We used a machine-learned model to estimate what the named method would give for every value below; these are not calculations or measurements. Some random noise has been added.

For the binding energy (neutral pair relative to its separate neutral parts, positive if bound) for one Cr atom in place of a host Ge atom and interstitial vanadium in adjacent positions in the germanium lattice, the ML-HSE06 value is 2.6 eV.
The ML-HSE06 data give the binding energy (separated minus paired, all defects neutral) for the 1NN complex of Cr substituting for Ca with an extra Mo atom between lattice sites in CaF2 as 4.2 eV.
We report the ML-HSE06 pair dissociation energy (energy needed to split the neutral pair into isolated neutral defects) for Bi at a site normally held by N paired with interstitial Sc at nearest-neighbour distance in BN (F-43m) as 1.2 eV.
Based on ML-r2SCAN+rVV10, the work of adhesion (energy per area to part the interface into relaxed surfaces, leaving the impurity where the energy is lower) for the Ce(001)/anti-CdI2-type Ta2C(01-12) interface with H at 2.7 atoms per nm² (remark: this method has passed no lab check, and failed one on pairs that react) is estimated at 3.3 J/m2.
Result for a film of Ta(110) on baddeleyite-type HfO2(-111) with a sheet density of 4.6e14 Cr atoms per cm² at the interface (remark: this method failed a lab check: a work of adhesion's change between two substrates), ML-r2SCAN+rVV10 level, relaxed work of adhesion: 1.7 J/m².
For a pair of adjacent defects in SiGe, ordered as zinc blende (the real alloy is random) comprising an empty Si lattice site and Sr on the Si sublattice, the ML-HSE06 binding energy (separated minus paired, all defects neutral) is 3.18 eV.
Result for a vacancy with four C on neighbouring lattice sites in Si with interstitial Mn attached, ML-HSE06 level, neutral-interstitial binding energy: 1.64 eV.
Within the ML-HSE06 approximation, the neutral-pair binding energy for Re at a site normally held by B and Hf occupying one B site side by side in bulk hexagonal BN takes the value about 1.11 eV.
Based on ML-r2SCAN, the segregation energy (minimum dopant energy over interface sites minus its energy within the semiconductor) for Al at an interstitial site at an interface site in the Er/Si(111) stack (remark: an idealized interface) is estimated at about -3.38 eV.
For the binding energy (energy released when two neutral defects form a neutral pair) of an interstitial C atom directly beside a single Ca atom replacing Ge in SiGe, ordered as zinc blende (the real alloy is random), ML-HSE06 yields 2.0 eV.
According to ML-HSE06, the binding energy (cost of moving the two defects far apart, all species neutral) for the nearest-neighbour pair of Pt at an interstitial site and one Ru atom in place of a host B atom in BAs (F-43m) equals 1.95 eV.
Property: work of adhesion (energy per area to part the interface into relaxed surfaces, leaving the impurity where the energy is lower); system: TiN(001) bonded to baddeleyite-type HfO2(111) with 7.2 C atoms per square nanometre in between (remark: not checked against measurements); ML-r2SCAN value: about 0.45 J/m2.
Here the binding energy (energy released when two neutral defects form a neutral pair) for a complex of the Ru_i defect and interstitial Zn at nearest-neighbour separation in SiGe, ordered as zinc blende (the real alloy is random) is given by ML-HSE06 as about 1.04 eV.
For a complex of As at a site normally held by Zn and the Re-on-Zn substitution at nearest-neighbour separation in wurtzite ZnO, the defect-pair binding energy (all species neutral, positive for attraction) at the ML-HSE06 level of theory is 1.77 eV.
In the ML-r2SCAN+rVV10 description of the interface between Ru(0001) and YVO4(100) (zircon structure) containing 0.86 ML of F (remark: this method failed a lab check: a work of adhesion's change between two substrates), the relaxed adhesion energy (work per area to split the interface, minimized over which surface keeps the impurity) is about 0.3 J/m².
As for Co on SiGe(110) with the Na interstitial at the interface (remark: an idealized interface), the best-site segregation energy (interface minus semiconductor interior) with ML-r2SCAN comes out at -1.2 eV.
